MnFeZr2O6 (P1), at 300 K by ML-r2SCAN+U -> lattice thermal conductivity κ_pure of isotopically pure material 5.8 W m⁻¹ K⁻¹